Estimates for ideal, clean interfaces

According to surrogate r²SCAN+rVV10, the orthorhombic ZrSi2 (010)/monoclinic Ni3Sn4 (100) interface has a work of separation per unit area of 3.1 J m⁻². According to surrogate r²SCAN+rVV10, the orthorhombic CoB (210)/cubic Fe (110) interface has a work of separation per unit area of 4.86 J m⁻². At the surrogate r²SCAN+rVV10 level, I41/amd CaCrO4(100) on R-3m YOF(0001) shows a work of separation per unit area of 0.77 J m⁻². At the surrogate r²SCAN+rVV10 level, the orthorhombic V6Si5 (110)/hexagonal Sr (10-10) interface shows a work of separation per unit area of 2.15 J m⁻². At the surrogate r²SCAN+rVV10 level, the cubic Pt (100)/cubic InSb (100) interface (remark: this method failed a lab check: work of separation) shows a work of separation per unit area of 3.28 J m⁻². According to surrogate r²SCAN+rVV10, the tetragonal In (110)/tetragonal Si3Ge (110) [diamond structure (100)] interface (remark: this method failed a lab check: work of separation) has a work of separation per unit area of 1.84 J m⁻². According to surrogate r²SCAN+rVV10, the cubic ThN (110)/trigonal MgCl2 (0001) interface (remark: this method failed a lab check: work of separation) has a work of separation per unit area of 0.47 J m⁻². At the surrogate r²SCAN+rVV10 level, Pm-3m Cu3Au(111) on R-3c Ti2O3(0001) shows a work of separation per unit area of 2.09 J m⁻². According to surrogate r²SCAN+rVV10, R-3m NaHF2(01-12) on C2/c LaNbO4(010) has a work of separation per unit area of 0.63 J m⁻². According to surrogate r²SCAN+rVV10, the cubic AuZn (100)/hexagonal Mo2GaC (0001) interface has a work of separation per unit area of 3.87 J m⁻². At the surrogate r²SCAN+rVV10 level, the tetragonal In (101)/rhombohedral Ba3As2O8 (0001) interface (remark: this method failed a lab check: work of separation) shows a work of separation per unit area of 0.37 J m⁻². At the surrogate r²SCAN+rVV10 level, the cubic Nb3Pt (110)/cubic InP (110) interface (remark: this method failed a lab check: work of separation) shows a work of separation per unit area of 3.2 J m⁻². According to surrogate r²SCAN+rVV10, the hexagonal Os (10-11)/rhombohedral Al2O3 (0001) interface (remark: this method failed a lab check: work of separation) has a work of separation per unit area of 1.58 J m⁻². According to surrogate r²SCAN+rVV10, Pnma PtSi(011) on Pnma ZrGe(010) has a work of separation per unit area of 2.69 J m⁻². According to surrogate r²SCAN+rVV10, P63/m Nb3Se4(10-10) on I4/mmm In(110) has a work of separation per unit area of 1.28 J m⁻². According to surrogate r²SCAN+rVV10, the orthorhombic Ni2Si (101)/tetragonal FePt (100) interface has a work of separation per unit area of 4.38 J m⁻².